Surrogate-model predictions (not calculations):

GeSi₄C₅ (space group #186), (101̄0) slab; ML-r²SCAN+rVV10; specific surface energy: 3.08 J m⁻²
Ga₂SrSe₂S₂ (space group #70), (010) slab; ML-r²SCAN+rVV10; specific surface energy: 0.57 J m⁻²